# Output of a DFT surrogate (not simulated directly)

ML-r²SCAN run on P4HPd3Pt7 (Cmmm) finished: predicted bandgap energy = 0.0 eV
ML-r²SCAN+rVV10 run on Ba3Ca3MgCd2Sb6 (Cmc21) finished: predicted bandgap energy = 0.7 eV
ML-MS2 run on K6BaCo3O8 (#139) finished: predicted bandgap energy = 0.2 eV
ML-r²SCAN+rVV10 run on BaAgAs (#187) finished: predicted bandgap energy = 0.1 eV